## Sr₅Al₂Si₂N₈ [Pbcn]
ML-r2SCAN shifted to the HSE06 gap results
onset of direct absorption at 10 per μm: 4.40 eV

## Ca₃Mg₃I₅BrCl₆ [Cmcm]
ML-r2SCAN results
hole mass (along c): 4.4 m_e